{"formula": "orthorhombic TiV2Cu2O9 (titanium vanadium copper oxide)", "sg": "Pnma, #62", "xc": "ML-r2SCAN meta-GGA", "electron mass (along c) [m_e]": 10.9}
{"formula": "tetragonal BBaCuO5Tb", "sg": "P4bm, #100", "xc": "ML-r2SCAN+U", "electron mass (along c) [m_e]": 6.3}
{"formula": "rhombohedral MoO12P3Ti", "sg": "R3c, #161", "xc": "ML-r2SCAN+U", "electron mass (along c) [m_e]": 6.2}
{"formula": "tetragonal CaO21Re3SnTi6", "sg": "P-4, #81", "xc": "ML-r2SCAN meta-GGA", "electron mass (along c) [m_e]": 2.56}
{"formula": "rhombohedral terbium formate", "sg": "R3m, #160", "xc": "ML-r2SCAN meta-GGA", "electron mass (along c) [m_e]": 1.35}
{"formula": "trigonal FrMgGaF6 (francium magnesium gallium fluoride)", "sg": "P-31c, #163", "xc": "ML-r2SCAN meta-GGA", "electron mass (along c) [m_e]": 0.54}
{"formula": "SnTcO4", "sg": "Pnc2", "xc": "ML-r2SCAN meta-GGA", "electron mass (along c) [m_e]": 2.02}
{"formula": "rhombohedral BHo3K4Te8", "sg": "R-3m, #166", "xc": "ML-r2SCAN+rVV10", "electron mass (along c) [m_e]": 0.93}
{"formula": "monoclinic GeSeTe", "sg": "P21/c, #14", "xc": "ML-r2SCAN+rVV10", "electron mass (along c) [m_e]": 0.50}
{"formula": "tetragonal KLuNaNbO5", "sg": "P4/nmm, #129", "xc": "ML-r2SCAN meta-GGA", "electron mass (along c) [m_e]": 1.37}
{"formula": "orthorhombic Cu2HgS2SiTe2", "sg": "Fmm2, #42", "xc": "ML-r2SCAN+rVV10", "electron mass (along c) [m_e]": 0.229}
{"formula": "orthorhombic Tl2AuCl (thallium gold chloride)", "sg": "Cmcm, #63", "xc": "ML-r2SCAN+rVV10", "electron mass (along c) [m_e]": 0.29}